A fitted model's guesses for known or invented materials (not calculations).

Calculations on the interface of Sr0.5Ba0.5HfO3 with Ag0.5K0.5NbO3, pseudomorphic on LaYO3(001) with an ML model of a dielectric-dependent hybrid with spin–orbit coupling (remark: this method failed a lab check) yield a ΔEv (Ba0.5Sr0.5HfO3 relative to K0.5Ag0.5NbO3) of -0.79 eV. With an ML model of a dielectric-dependent hybrid with spin–orbit coupling, we obtain for the interface of Y0.5Bi0.5Al0.5Lu0.5O3 with KNbO3, pseudomorphic on YGaO3(001) (remark: this method failed a lab check) a ΔEv (Y0.5Bi0.5Al0.5Lu0.5O3 relative to KNbO3) of 1.20 eV. Calculations on the interface of LaY0.5In0.5O3 with BiY0.75Al0.25O3, pseudomorphic on K0.5Na0.5TaO3(001) with an ML model of a dielectric-dependent hybrid with spin–orbit coupling (remark: this method failed a lab check) yield a ΔEv (LaIn0.5Y0.5O3 relative to BiAl0.25Y0.75O3) of -0.98 eV. With an ML model of a dielectric-dependent hybrid with spin–orbit coupling, we obtain for the interface of NaSbO3 with Sr0.5Ba0.5TiO3, pseudomorphic on Ba0.5Sr0.5Sn0.5Ge0.5O3(001) (remark: this method failed a lab check) a ΔEv (NaSbO3 relative to Ba0.5Sr0.5TiO3) of -0.92 eV. With an ML model of a dielectric-dependent hybrid with spin–orbit coupling, we obtain for β-Al0.75In0.5Ga0.75O3/β-Ga2O3 on β-Al0.25Ga1.75O3(−201) (remark: this method failed a lab check) a ΔEv (β-Al0.75In0.5Ga0.75O3 relative to β-Ga2O3) of 0.32 eV. Calculations on the interface of KTaO3 with K0.5Ag0.5Nb0.75Sb0.25O3, pseudomorphic on KSbO3(001) with an ML model of a dielectric-dependent hybrid with spin–orbit coupling (remark: this method failed a lab check) yield a ΔEv (KTaO3 relative to K0.5Ag0.5Nb0.75Sb0.25O3) of -0.28 eV. With an ML model of a dielectric-dependent hybrid with spin–orbit coupling, we obtain for SrHfO3/KTa0.5Nb0.5O3 on BaSnO3(001) (remark: this method failed a lab check) a ΔEv (SrHfO3 relative to KTa0.5Nb0.5O3) of -0.59 eV. With an ML model of a dielectric-dependent hybrid with spin–orbit coupling, we obtain for the interface of Pb0.5Sr0.5ZrO3 with SrHfO3, pseudomorphic on Sr0.5Pb0.5Hf0.75Sn0.25O3(001) (remark: this method failed a lab check) a ΔEv (Sr0.5Pb0.5ZrO3 relative to SrHfO3) of 1.29 eV. Calculations on AgNbO3/SrTiO3 on NaTaO3(001) with an ML model of a dielectric-dependent hybrid with spin–orbit coupling (remark: this method failed a lab check) yield a ΔEv (AgNbO3 relative to SrTiO3) of 0.74 eV. Calculations on the interface of β-Ga1.75In0.25O3 with β-AlGa0.5In0.5O3, pseudomorphic on β-Al0.5In0.25Ga1.25O3(010) with an ML model of a dielectric-dependent hybrid with spin–orbit coupling (remark: this method failed a lab check) yield a ΔEv (β-In0.25Ga1.75O3 relative to β-AlIn0.5Ga0.5O3) of 0.02 eV. With an ML model of a dielectric-dependent hybrid with spin–orbit coupling, we obtain for the interface of BaZrO3 with PbHfO3, pseudomorphic on SrZr0.75Ti0.25O3(001) (remark: this method failed a lab check) a ΔEv (BaZrO3 relative to PbHfO3) of -1.13 eV. Calculations on the interface of BaTiO3 with SrTi0.25Hf0.75O3, pseudomorphic on YGa0.25Lu0.75O3(001) with an ML model of a dielectric-dependent hybrid with spin–orbit coupling (remark: this method failed a lab check) yield a ΔEv (BaTiO3 relative to SrHf0.75Ti0.25O3) of 0.65 eV.